Neural-network predictions for real and hypothetical materials (not first-principles results)

According to ML-HSE06, tetragonal Hf2PtSi2 (space group No. 127) has a predicted band gap of 0.00 eV.
At the ML-DD-r2SCANH with spin-orbit coupling level, monoclinic O32Sn5Th10Zr (space group No. 3) shows a predicted band gap of 6.15 eV.
At the ML-HSE06 level, Au5SnSi (space group P4/mmm) shows a predicted band gap of 0.00 eV.
According to ML-HSE06, monoclinic As4Ca3Ge2 (space group No. 15) has a predicted band gap of 1.18 eV.
At the ML-GW (G0W0 from r2SCAN) level, Ca3PbSe4 (space group Pm-3m) shows a predicted band gap of 1.73 eV.
At the ML-HSE06 level, trigonal AsF6Na (space group No. 163) shows a predicted band gap of 8.37 eV.
According to ML-HSE06, orthorhombic As2MoSe2W (space group No. 64) has a predicted band gap of 1.18 eV.
According to ML-HSE06, Rb2CeI4Br2 (space group Pm) has a predicted band gap of 1.71 eV.
At the ML-HSE06 with spin-orbit coupling level, hexagonal Sb3Sn3Zr10 (space group No. 189) shows a predicted band gap of 0.00 eV.
According to ML-HSE06, K9Sb3Te9Se2S (space group R3m) has a predicted band gap of 1.58 eV.
According to ML-HSE06, tetragonal Be5F12LiNO (space group No. 129) has a predicted band gap of 4.32 eV.
According to ML-HSE06, triclinic Br4CuH3NSi5 (space group No. 2) has a predicted band gap of 2.56 eV.
According to ML-HSE06, Zr11MoN16 (space group P-4) has a predicted band gap of 0.50 eV.
At the ML-HSE06 level, triclinic GeSe6Y2Zr (space group No. 2) shows a predicted band gap of 1.21 eV.
According to ML-HSE06, triclinic Ba2N3W (space group No. 2) has a predicted band gap of 1.40 eV.
According to ML-GW (G0W0 from HSE06), tetragonal GeO4Tl2Zn (space group No. 122) has a predicted band gap of 3.75 eV.